InNbRh2(101) (P4/mmm, no. 123) by ML-r²SCAN+rVV10 => work function 4.41 eV